ML estimates for materials that may not exist (not first-principles results):

Calculations on amorphous indium aluminum gallium oxide (Al/(In+Al+Ga) = 0.17, Ga/(In+Al+Ga) = 0.09) with ML-r2SCAN+rVV10 (remark: a learned potential made the glass) yield a material density of 6.2 g/cm3.
With ML-r2SCAN+rVV10, we obtain for amorphous Au40P34Ta26 oxide (remark: a learned potential made the glass) a material density of 6.2 g/cm3.